Estimated by a model fitted to DFT

Calculations on a complex of a Br_N substitution and a titanium atom occupying an aluminum site in wurtzite AlN with ML-estimated HSE06 (remark: shallow levels aren't counted) yield a ε(+1/0) referenced to the valence band edge of 4.72 eV.
With estimated HSE06, we obtain for substitutional magnesium on the carbon sublattice next to tantalum at a carbon site in 4H-SiC (remark: shallow levels aren't counted) a position of the +1/0 level above the VBM of 1.45 eV.
With ML-predicted HSE06, we obtain for F on O's site next to Re on La's site in rhombohedral LaAlO3 (remark: shallow levels aren't counted) a -1/-2 level relative to the VBM of 5.14 eV.
Calculations on scandium at a zirconium site paired with interstitial nitrogen in Hf0.5Zr0.5O2 in hafnia's polar orthorhombic form, with Hf and Zr in alternate (001) planes with surrogate HSE06 (remark: shallow levels aren't counted) yield a (+3/+2) level measured from the valence band maximum of 0.85 eV.
With ML-predicted HSE06, we obtain for a complex of one Ni atom in an interstitial position and substitutional O on the Y site at nearest-neighbour separation in bixbyite Y2O3 (remark: shallow levels aren't counted) a transition level above valence band (+2/+1) of 1.9 eV.
Calculations on a nearest-neighbor pair of a V_S vacancy and substitutional nitrogen on the sulfur sublattice in 2H-MoS2 (space group P63/mmc) with estimated HSE06 (remark: shallow levels aren't counted) yield a transition level above valence band (-1/-2) of 1.03 eV.
Calculations on Hf substituting for Si paired with an extra, interstitial C atom in α-quartz SiO2 with surrogate HSE06 (remark: shallow levels aren't counted) yield an energy of the 0/-1 transition above the valence band top of 5.21 eV.
With ML-predicted HSE06, we obtain for a Sr atom occupying an Al site beside a Sn_Al substitution in θ-Al2O3 (remark: shallow levels aren't counted) a position of the +1/0 level above the VBM of 0.78 eV.
With ML-predicted HSE06, we obtain for the Ca_Ga-Zn_Ga complex in 3C-GaP (remark: shallow levels aren't counted) a 0/-1 level relative to the VBM of 0.08 eV.
Calculations on the Mo-on-Si substitution in the first coordination shell of the V_Si defect in sinoite (Si2N2O) with estimated HSE06 (remark: shallow levels aren't counted) yield a location of ε(0/-1) above the valence band edge of 2.56 eV.
With ML-estimated HSE06, we obtain for Ga on the In sublattice as a nearest neighbour of Ta substituting for In in zinc-blende InP (remark: shallow levels aren't counted) a ε(+2/+1) referenced to the valence band edge of 0.99 eV.
With estimated HSE06, we obtain for the 1NN complex of Mg on the Si sublattice with a single Al atom replacing Si in hafnon, HfSiO4 (remark: shallow levels aren't counted) a transition level above valence band (-2/-3) of 2.16 eV.
Calculations on the first-neighbour pair formed by one Li atom in an interstitial position and the Re_Hf substitutional defect in m-HfO2 with surrogate HSE06 (remark: shallow levels aren't counted) yield a +2/+1 level, VBM-referenced of 3.46 eV.
Calculations on antimony replacing a zirconium atom next to an oxygen atom at an interstitial site in monoclinic ZrO2 with estimated HSE06 (remark: shallow levels aren't counted) yield a transition level for -1/-3 relative to the VBM of 3.83 eV.
With ML-estimated HSE06, we obtain for C on O's site next to Na on Zn's site in wurtzite ZnO (space group P63mc) (remark: shallow levels aren't counted) a ε(+5/+4) above the valence band maximum of 0.44 eV.
Calculations on the As_N-Se_N pair in wurtzite GaN with surrogate HSE06 (remark: shallow levels aren't counted) yield a location of ε(+2/+1) above the valence band edge of 0.29 eV.